Rough figures, taken from calculations and perturbed at random

approximate HSE06 predicts that the Lu_Hf-F_i pair in monoclinic HfO2 (remark: the host may rearrange around Lu_Hf–F_i(-1); Lu_Hf–F_i can rearrange into a lower defect) has a transition level below conduction band (-1/-2) of 3.84 eV.